## CoMn3Pd12 in I4cm
ML-r2SCAN results
magnetisation μ0M: 0.831 T

## SiMn4 in Ccce
ML-r2SCAN results
crystal binding energy relative to isolated atoms: 3.60 eV/atom

## Sc2GeS4 in Fd-3m
ML-r2SCAN results
bulk modulus under hydrostatic loading: 68 GPa

## RbKBeBr4 in #11
ML-HSE06 results
estimated Eg (direct): 5.83 eV

## W3MgPd2H12 in #71
ML-r2SCAN results
magnetic moment: 0.000 μB per atom

## Tl2RuF6 in P-3m1
ML-r2SCAN results
electron eff. mass (ab plane): 27.5 m₀

## Pt3InSb2 in Cmcm
ML-r2SCAN results
√⟨v_F²⟩: 7.56 ×10⁵ m/s

## SnW2O8 in #13
ML-r2SCAN results
wavenumber of the highest-lying longitudinal polar phonon: 983 cm⁻¹

## Y3Co2Sn7 in #65
ML-r2SCAN results
interband ε2 averaged over 800–2500 nm: 30.7

## Sr3SbP in #160
ML-r²SCAN + spin-orbit coupling results
linear spin-splitting coefficient of the conduction band: 0.0909 eV Å

## RhNi2Ga4 in #166
ML-r2SCAN results
largest atomic magnetic moment: 0.229 μB

## Ca3Ga8PbS16 in #40
ML-r2SCAN results
largest effective transverse piezoelectric coefficient of a clamped film: 0.332 C m⁻²